# Values estimated by a neural network for real and hypothetical materials (not calculations)

According to ML-HSE06 + spin-orbit coupling, the In₀.₂₅Ga₀.₇₅As₀.₇₅Sb₀.₂₅/HgCdS (Hg content 6.25%) heterojunction, pseudomorphic on InP(001) (remark: this method failed a lab check) has a hole barrier from the first layer into the second of 1.55 eV.
At the ML-HSE06 + spin-orbit coupling level, the AlAsSb (Sb content 6.25%)/Al₀.₆₂₅Ga₀.₃₇₅As₀.₁₈₇₅Sb₀.₈₁₂₅ heterojunction, pseudomorphic on Ge(110) (remark: this method failed a lab check) shows a hole barrier from the first layer into the second of -1.17 eV.
At the ML-HSE06 + spin-orbit coupling level, the In₀.₆₈₇₅Al₀.₃₁₂₅As₀.₃₇₅P₀.₆₂₅/AlP heterojunction, pseudomorphic on InP₀.₅₆₂₅Sb₀.₄₃₇₅(001) (remark: this method failed a lab check) shows a hole barrier from the first layer into the second of 0.13 eV.
According to ML-HSE06 + spin-orbit coupling, the InGaAs (In content 31.25%)/Zn₀.₆₈₇₅Mg₀.₃₁₂₅S₀.₅Te₀.₅ heterojunction, pseudomorphic on InP(001) (remark: this method failed a lab check) has a hole barrier from the first layer into the second of 0.69 eV.
At the ML-HSE06 + spin-orbit coupling level, InP/In0.3125Al0.6875As on In0.232Ga0.768As(001) (remark: this method failed a lab check) shows a hole barrier from the first layer into the second of -0.06 eV.
According to ML-HSE06 + spin-orbit coupling, the InGaAs (In content 87.5%)/Al₀.₈₁₂₅Ga₀.₁₈₇₅As₀.₆₂₅Sb₀.₃₇₅ heterojunction, pseudomorphic on InP(001) (remark: this method failed a lab check) has a hole barrier from the first layer into the second of 0.11 eV.
According to ML-HSE06 + spin-orbit coupling, the AlGaSb (Al content 18.75%)/In₀.₅₆₂₅Al₀.₄₃₇₅As₀.₈₁₂₅Sb₀.₁₈₇₅ heterojunction, pseudomorphic on InAs(001) (remark: this method failed a lab check) has a hole barrier from the first layer into the second of 0.52 eV.
At the ML-HSE06 + spin-orbit coupling level, the SiGe (Ge content 84.375%)/SiGe (Ge content 46.875%) heterojunction, pseudomorphic on Si₀.₃₁₂₅Ge₀.₆₈₇₅(001) (remark: this method failed a lab check) shows a hole barrier from the first layer into the second of 0.30 eV.
At the ML-HSE06 + spin-orbit coupling level, the ZnSTe (Te content 31.25%)/In₀.₈₁₂₅Ga₀.₁₈₇₅As₀.₃₁₂₅P₀.₆₈₇₅ heterojunction, pseudomorphic on ZnSe(001) (remark: this method failed a lab check) shows a hole barrier from the first layer into the second of -0.39 eV.
According to ML-HSE06 + spin-orbit coupling, In0.4375Ga0.5625As0.5625P0.4375/In0.4375Ga0.5625Sb on InP0.25Sb0.75(001) (remark: this method failed a lab check) has a hole barrier from the first layer into the second of -0.23 eV.
According to ML-HSE06 + spin-orbit coupling, the AlGaAs (Al content 75%)/InGaSb (In content 6.25%) heterojunction, pseudomorphic on GaAs(001) (remark: this method failed a lab check) has a hole barrier from the first layer into the second of -1.62 eV.
According to ML-HSE06 + spin-orbit coupling, the In₀.₅₆₂₅Ga₀.₄₃₇₅As₀.₇₅Sb₀.₂₅/InAsP (P content 43.75%) heterojunction, pseudomorphic on GaAs(110) (remark: this method failed a lab check) has a hole barrier from the first layer into the second of 0.46 eV.